Rough figures, taken from calculations and perturbed at random.

The predicted ε(−1/−3) − E_v for the Al_Hf–Ca_Hf center in monoclinic hafnia (P2₁/c, #14) (remark: the host may rearrange around Al_Hf–Ca_Hf(-1)), using approximate DFT-HSE06, is about 2.06 eV.
The approximate PBE0 value of the ε(+1/0) − E_v for the Al_Si–Y_Zr center in zircon-type ZrSiO₄ (remark: the host may rearrange around Al_Si–Y_Zr(+1)) is about 0.35 eV.
Method: approximate DFT-HSE06; property: ε(−1/−2) − E_v; structure: the As_Ge–V_Ge center in diamond-cubic germanium (Fd3̄m, #227); value: about 1.07 eV.
Note on the C_O–Si_In center in c-indium(III) oxide (remark: C_O–Si_In(+3) has rearranged away from the named sites; at or just beyond a band edge in HSE06): ε(+3/0) − E_v with approximate DFT-HSE06 is 2.8 eV.
[approximate PBE0] The ε(+2/0) − E_v for the V_O–V_O center in B4 zinc oxide is about 2.01 eV.
Approximate DFT-HSE06 | the Ba_Hf–Lu_Hf center in m-hafnia (remark: the host may rearrange around Ba_Hf–Lu_Hf(0); the host may rearrange around Ba_Hf–Lu_Hf(-1)) | acceptor ionization energy (0/−1) | about 0.75 eV
Note that the approximate PBE0 acceptor ionization energy (0/−1) for the F_O–V_O center in theta-aluminum oxide (C2/m, #12) is 6.34 eV.
